Estimates from a network trained on simulations (not first-principles results):

We ran ML-r2SCAN+rVV10 shifted to the HSE06 gap on monoclinic K2TcI6 (space group P21/c, monoclinic) and found that its estimated blueshift of the absorption onset from the bandgap is 0.15 eV. When orthorhombic Ba4AsSbO (space group Cmcm, orthorhombic) is calculated with ML-r2SCAN+rVV10 shifted to the HSE06 gap, the estimated blueshift of the absorption onset from the bandgap is 0.07 eV.